Estimated by a model fitted to DFT

We ran ML-estimated r2SCAN+rVV10 on Pm$\bar{3}$m SrMg(110) on P6$_{2}$22 tantalum digermanide (0001) and found that its ideal work of separation is 1.89 J/m².

We ran ML-estimated r2SCAN+rVV10 on I4$_{1}$/amd yttrium disilicide (001) on Pnma distrontium germanide (001) (remark: this method failed a lab check: work of separation) and found that its ideal work of separation is 1.36 J/m².

We ran ML-estimated r2SCAN+rVV10 on Pm-3n Nb3Te(110) on Fm-3m Pt(110) and found that its ideal work of separation is 6.26 J/m².

When a CuAu(101)/tantalum pentoxide (100) (B-type pentoxide structure) stack is calculated with ML-estimated r2SCAN+rVV10 (remark: this method failed a lab check: a work of adhesion's change between two substrates), the ideal work of separation is 0.82 J/m².

When I-42d MgGeP2(001) on Pnma CaZrO3(010) is calculated with ML-estimated r2SCAN+rVV10, the ideal work of separation is 1.23 J/m².

When Ibam Ti6Ge5(110) on Pm-3m TmTl(111) is calculated with ML-estimated r2SCAN+rVV10, the ideal work of separation is 2.51 J/m².

We ran ML-estimated r2SCAN+rVV10 on Pm-3m HoTl(100) on Pm-3m TiRe(111) and found that its ideal work of separation is 3.89 J/m².

When Pm$\bar{3}$m Ti$_{3}$InN(100) on Fm$\bar{3}$m aluminum(111) is calculated with ML-estimated r2SCAN+rVV10, the ideal work of separation is 2.73 J/m².

We ran ML-estimated r2SCAN+rVV10 on Pm$\bar{3}$m YPd$_{3}$(111) on P$\bar{6}$m2 niobium nitride (10$\bar{1}$0) and found that its ideal work of separation is 2.26 J/m².

We ran ML-estimated r2SCAN+rVV10 on P6/mmm TaB2(10-12) on Fm-3m PbS(110) (remark: this method failed a lab check: work of separation) and found that its ideal work of separation is 2 J/m².

We ran ML-estimated r2SCAN+rVV10 on a rhodium(001)/vanadium pentoxide (001) (shcherbinaite structure) stack (remark: this method failed a lab check: a work of adhesion's change between two substrates) and found that its ideal work of separation is 1.23 J/m².

When P63/mmc Pm(0001) on R-3 La4Ti3O12(0001) is calculated with ML-estimated r2SCAN+rVV10 (remark: this method failed a lab check: work of separation), the ideal work of separation is 1.54 J/m².

When Pnma Ru$_{2}$Si(100) on Fm$\bar{3}$m rhodium(100) is calculated with ML-estimated r2SCAN+rVV10, the ideal work of separation is 4.73 J/m².

We ran ML-estimated r2SCAN+rVV10 on an antimony(0001)/Mg-ended potassium magnesium fluoride (001) (cubic perovskite structure) stack (remark: this method failed a lab check: a work of adhesion's change between two substrates) and found that its ideal work of separation is 0.22 J/m².

When Cmcm nickel monoboride (110) on P4$_{2}$/mnm manganese(II) fluoride (100) is calculated with ML-estimated r2SCAN+rVV10 (remark: this method failed a lab check: work of separation), the ideal work of separation is 0.7 J/m².

We ran ML-estimated r2SCAN+rVV10 on Fm$\bar{3}$m dysprosium dihydride (111) on Pbcn dimolybdenum carbide (101) and found that its ideal work of separation is 2.94 J/m².